Machine-learning estimates, not calculations

| Compound | Functional | Remark | Ideal work of separation (W_sep) [J/m^2] |
|---|---|---|---|
| Pm-3m HfIr3(100) on Pa-3 RuTe2(100) | ML-predicted r²SCAN+rVV10 | this method failed a lab check: work of separation | 2.89 |